These calculated values have been blurred a little, so none is exact.

[approximate DFT (r2SCAN)] The ΔE_seg (In0.5Ga0.5As bulk → interface) for the In0.5Al0.5As/In0.5Ga0.5As(001) heterojunction with an interfacial Bi_As defect (0.72·10¹⁴ at./cm²) is about 0.0 eV.
Question: For Ga on Si's site next to interstitial Cu in diamond cubic Si (Fd-3m), what is the binding energy (energy released on pairing) for E_F = E_v + E_g/2 in approximate hybrid DFT (HSE06)? Answer: about 0.8 eV.
Q: What is the approximate hybrid DFT (HSE06) binding energy (energy released on pairing) for neutral pair from neutral constituents for the N–N complex (N_{O}–N_{O}) in monoclinic hafnium dioxide (P21/c, #14)? A: about 1.20 eV.
The CBO (LaScO3 − PbZrO3) for the PbZrO3/LaScO3 heterojunction on a (001) SrSnO3 substrate (remark: this method failed a lab check: barrier for electrons), according to approximate dielectric-dependent hybrid + spin-orbit coupling, is about 1.99 eV.
The approximate r²SCAN+rVV10 with HSE06 band edges number for the VBO (InGaP2 − TiS2) of trigonal TiS2 (0001) with a tetragonal InGaP2 (001) [zincblende (100)] overlayer is about -0.06 eV.
According to approximate DFT (r2SCAN), the grain boundary segregation free energy for Cu dissolved in W at 450 K equals -1.20 eV.
Method: approximate r²SCAN+rVV10 with HSE06 band edges; property: CBO (GeS − ZrS3); structure: monoclinic ZrS3 (001) with an orthorhombic GeS (001) overlayer; value: 0.78 eV.
Estimated energy of vacancy formation for Nb migration by the vacancy mechanism in Ag (Fm-3m, fcc, on Ag's site, paired with a vacancy of Ag) (approximate DFT (r2SCAN)): about 0.71 eV.
